Output of a DFT surrogate for materials that may not exist (not calculations).

We ran ML-HSE06 on a learned potential's paths on V_Co migration in Cu2CoSeO6 (P-1) (ion charge: 2, path: the easiest) and found that its activation energy for migration is 1.07 eV. When a Dy-on-Zr substitution in zirconium oxide (ZrO2) (Pca21) is calculated with ML-r2SCAN with HSE06 band edges (remark: further charges may be stable; 4f levels left out), the acceptor ionization energy (0/-) is 0.73 eV.